Rough figures, taken from calculations and perturbed at random

* α-quartz SiO2, complex of Na at an interstitial site and a C substitutional on O: approximate hybrid DFT (HSE06) binding energy Eb for EF at midgap (> 0 is attractive) 0.27 eV
* rutile TiO2 [P4_2/mnm], complex of H at an interstitial site and an Al substitutional on Ti: approximate hybrid DFT (HSE06) (remark: sensitive to the host's soft mode) binding energy Eb for Al_Ti^0 + H_i^+ -> (Al_Ti-H_i)^+ (> 0 is attractive) -0.29 eV
* sapphire (Al2O3), complex of a Ga substitutional on Al and a C substitutional on O: approximate hybrid DFT (HSE06) binding energy Eb for C_O^0 + Ga_Al^0 -> (C_O-Ga_Al)^0 (> 0 is attractive) 0.27 eV
* HfZrO4 [Pc], complex of H at an interstitial site and a Sc substitutional on Hf, modeled as an ordered alloy: approximate hybrid DFT (HSE06) binding energy Eb for neutral pair from neutral constituents (> 0 is attractive) 4.89 eV
* baddeleyite-type HfO2, complex of an Y substitutional on Hf and a C substitutional on O: approximate hybrid DFT (HSE06) binding energy Eb for neutral pair from neutral constituents (> 0 is attractive) 3.66 eV
* 4H-SiC, complex of a N substitutional on C and a F substitutional on C: approximate hybrid DFT (HSE06) binding energy Eb for EF at the CBM (> 0 is attractive) 1.33 eV
* zinc-blende SiGe [F-43m], complex of H at an interstitial site and H at an interstitial site, modeled as an ordered alloy: approximate hybrid DFT (HSE06) binding energy Eb for neutral pair from neutral constituents (> 0 is attractive) 2.48 eV
* h-BN [P6_3/mmc], complex of a B-site vacancy and a N-on-B antisite: approximate hybrid DFT (HSE06) (remark: v_B can rearrange into a lower defect) binding energy Eb for N_B^0 + V_B^- -> (N_B-V_B)^- (> 0 is attractive) 1.61 eV
* hexagonal GaN, complex of a Mn substitutional on Ga and a B substitutional on Ga: approximate hybrid DFT (HSE06) binding energy Eb for B_Ga^0 + Mn_Ga^0 -> (B_Ga-Mn_Ga)^0 (> 0 is attractive) 0.14 eV
* diamond (C), complex of a substitutional P atom and a substitutional Be atom: approximate hybrid DFT (HSE06) binding energy Eb for Be_C^0 + P_C^+ -> (Be_C-P_C)^+ (> 0 is attractive) 1.71 eV
* hexagonal La2O3 [P-3m1], Ge on La's site next to a vacancy of La: approximate hybrid DFT (HSE06) (remark: the host may rearrange around Ge_La–v_La(+1); Ge_La–v_La can rearrange into a lower defect; the host may rearrange around v_La(0)) binding energy Eb for Fermi level at the host's own trapped hole's level (> 0 is attractive) 0.62 eV
* β-Si3N4, complex of an O substitutional on N and a C substitutional on N: approximate hybrid DFT (HSE06) binding energy Eb for C_N^+ + O_N^+ -> (C_N-O_N)^2+ (> 0 is attractive) -0.71 eV
* zinc-blende InP [F-43m], complex of H at an interstitial site and H at an interstitial site: approximate hybrid DFT (HSE06) binding energy Eb for neutral pair from neutral constituents (> 0 is attractive) 1.95 eV
* wurtzite ZnO [P6_3mc], complex of a Sn substitutional on Zn and an In substitutional on Zn: approximate hybrid DFT (HSE06) binding energy Eb for In_Zn^+ + Sn_Zn^2+ -> (In_Zn-Sn_Zn)^3+ (> 0 is attractive) -0.59 eV
* monoclinic ZrO2 [P21/c], F on O's site next to La on Zr's site: approximate hybrid DFT (HSE06) binding energy Eb for neutral pair from neutral constituents (> 0 is attractive) 4.73 eV
* c-Si, complex of Cl at an interstitial site and a substitutional As atom: approximate hybrid DFT (HSE06) binding energy Eb for As_Si^+ + Cl_i^+ -> (As_Si-Cl_i)^2+ (> 0 is attractive) -0.2 eV
* 2H-WS2 [P63/mmc], Ta on W's site next to a vacancy of W: approximate hybrid DFT (HSE06) binding energy Eb for Ta_W^- + V_W^0 -> (Ta_W-V_W)^- (> 0 is attractive) 0.53 eV
* zinc-blende GaAs, complex of a Sn substitutional on Ga and a Be substitutional on Ga: approximate hybrid DFT (HSE06) binding energy Eb for Be_Ga^- + Sn_Ga^+ -> (Be_Ga-Sn_Ga)^0 (> 0 is attractive) 0.31 eV
* wurtzite AlN [P6_3mc], complex of a Zn substitutional on Al and an O substitutional on N: approximate hybrid DFT (HSE06) binding energy Eb for O_N^+ + Zn_Al^0 -> (O_N-Zn_Al)^+ (> 0 is attractive) 0.34 eV
* rhombohedral LaAlO3 [R-3c], Hf on Al's site next to a vacancy of O: approximate hybrid DFT (HSE06) binding energy Eb for Hf_Al^+ + V_O^+ -> (Hf_Al-V_O)^2+ (> 0 is attractive) -0.29 eV
* beta-Ga2O3 [C2/m], Cl on O's site next to F on O's site: approximate hybrid DFT (HSE06) binding energy Eb for Fermi level at the host's own trapped hole's level (> 0 is attractive) -0.3 eV
* rutile SnO2 [P4_2/mnm], complex of a Zn substitutional on Sn and a Ta substitutional on Sn: approximate hybrid DFT (HSE06) binding energy Eb for Ta_Sn^+ + Zn_Sn^0 -> (Ta_Sn-Zn_Sn)^+ (> 0 is attractive) 0.13 eV
* diamond-cubic Ge [Fd-3m], complex of F at an interstitial site and a substitutional N atom: approximate hybrid DFT (HSE06) binding energy Eb for N_Ge^+ + F_i^- -> (N_Ge-F_i)^0 (> 0 is attractive) 0.94 eV
* hafnon (HfSiO4), complex of H at an interstitial site and H at an interstitial site: approximate hybrid DFT (HSE06) binding energy Eb for neutral pair from neutral constituents (> 0 is attractive) 4.03 eV